Estimates for ideal, clean interfaces

Calculations on cubic ScPt₃(100) covered by CrB-type NiB(010) with ML-estimated r²SCAN+rVV10 yield an ideal work of separation of 3.41 J/m^2.